Crystal & Method & Remark & ΔE$_{f}$ [eV/atom] \\
\hline
Ga–Te glass (27 at.% Ga and 73 at.% Te) & ML-r²SCAN+D3 & a learned potential made the glass & -0.1 \\